These calculated values have been blurred a little, so none is exact

YOF, interstitially diffusing Br in the -1 charge state, rhombohedral | approximate r2SCAN (remark: In r2SCAN a form with the displaced host atom further from the guest, or the host further rearranged, lies up to 0.3 eV below the lowest compact form) | migration enthalpy (within the (0 0 1) plane) 0.52 eV
YF3 (Pnma), Ge migration by the interstitial mechanism, orthorhombic, charge +4 | approximate HSE06 | migration barrier (along [0 1 0]) 1.96 eV
rhombohedral LaAlO3, Pt interstitial in charge state 0 | approximate r2SCAN | hopping barrier for long-range diffusion (in all three dimensions) 1.36 eV
LiTaO3, P interstitial [+3], rhombohedral | approximate r2SCAN | migration barrier (within the (0 0 1) plane) 4.24 eV
SnO (P4/nmm), Ta_int(+3), tetragonal | approximate r2SCAN (remark: r2SCAN's barrier changed by +0.70 eV from the smaller supercell to the larger, so it may not be converged in the cell's size) | migration barrier (within the (0 0 1) plane) 2.05 eV